Machine-learning estimates, not calculations

| crystal | symmetry | system | method | result |
|---|---|---|---|---|
| wurtzite GaN | P63mc | interstitial Be next to interstitial H | ML-estimated HSE | binding energy Eb (n-type limit, EF = Ec, > 0 is attractive) 2.06 eV |
| rutile GeO2 | No. 136 | interstitial cobalt atom paired with an antimony substitutional on germanium | ML-predicted HSE | binding energy Eb ((Sb_{Ge}–Co_{i})^{+4} from Sb_{Ge}^{+1} + Co_{i}^{+3}, > 0 is attractive) -1.3 eV |
| zinc-blende AlAs | No. 216 | interstitial hydrogen atom paired with a boron substitutional on aluminum | ML-estimated HSE | binding energy Eb (neutral pair from neutral constituents, > 0 is attractive) 0.76 eV |
| BN | No. 216 | nitrogen vacancy paired with a hafnium substitutional on boron | ML-predicted HSE | binding energy Eb ((Hf_{B}–V_{N})^{+2} from Hf_{B}^{+1} + V_{N}^{+1}, > 0 is attractive) 1.3 eV |